Machine-learning estimates, not calculations

Calculations on cubic K₂SiF₆(110)/cubic SiGe(110) with surrogate r2SCAN+rVV10 yield an ideal work of separation (W_sep) of 0.27 J/m2.
Calculations on P4/mmm Sr2Nb5O9(001) on Pm-3m SrHg(110) with surrogate r2SCAN+rVV10 yield an ideal work of separation (W_sep) of 1.11 J/m2.
Calculations on hexagonal Tm(0001)/rhombohedral Sb₂TeSe₂(0001) with surrogate r2SCAN+rVV10 (remark: this method failed a lab check: work of separation) yield an ideal work of separation (W_sep) of 2.05 J/m2.
Calculations on hexagonal CaIn₂P₂(0001)/rhombohedral RbSmO₂(0001) with surrogate r2SCAN+rVV10 yield an ideal work of separation (W_sep) of 0.42 J/m2.
Calculations on orthorhombic Zr₃AlN(001)/cubic BaMoO₃(111) with surrogate r2SCAN+rVV10 yield an ideal work of separation (W_sep) of 2.55 J/m2.
With surrogate r2SCAN+rVV10, we obtain for orthorhombic NiGe(101)/cubic ZnSe(111)A (remark: this method failed a lab check: work of separation) an ideal work of separation (W_sep) of 0.97 J/m2.
Calculations on B2 TiRe(110)/orthorhombic HfSi₂(010) with surrogate r2SCAN+rVV10 yield an ideal work of separation (W_sep) of 5.1 J/m2.
Calculations on cubic BaMoO₃(100)/fluorite-type HgF₂(111) with surrogate r2SCAN+rVV10 (remark: this method failed a lab check: work of separation) yield an ideal work of separation (W_sep) of 2.78 J/m2.
Calculations on orthorhombic Cu₂SnTe₃(101)/orthorhombic FeAl₆(001) with surrogate r2SCAN+rVV10 yield an ideal work of separation (W_sep) of 1.65 J/m2.
Calculations on cubic TmMg(110)/HfO₂(010) [Pbca] with surrogate r2SCAN+rVV10 (remark: this method failed a lab check: work of separation) yield an ideal work of separation (W_sep) of 2.28 J/m2.
With surrogate r2SCAN+rVV10, we obtain for I4/mmm In(110) on P-3m1 Ni2In3(01-11) an ideal work of separation (W_sep) of 1.61 J/m2.
With surrogate r2SCAN+rVV10, we obtain for I4/mcm Zr2Ni(101) on P63/mmc PtSb(10-11) an ideal work of separation (W_sep) of 3.81 J/m2.
With surrogate r2SCAN+rVV10, we obtain for Fm-3m Ir(110) on Pnnm PtO2(010) (remark: this method failed a lab check: work of separation) an ideal work of separation (W_sep) of 3.4 J/m2.
Calculations on monoclinic Nb₂Se(100)/fcc Pd(100) with surrogate r2SCAN+rVV10 yield an ideal work of separation (W_sep) of 3.21 J/m2.
Calculations on hexagonal Ti₂GaC(0001)/hexagonal Pd₂Si(0001) with surrogate r2SCAN+rVV10 yield an ideal work of separation (W_sep) of 4.21 J/m2.
With surrogate r2SCAN+rVV10, we obtain for cubic HfC(100)/rhombohedral RbPrSe₂(101̄1) (remark: this method failed a lab check: work of separation) an ideal work of separation (W_sep) of 0.37 J/m2.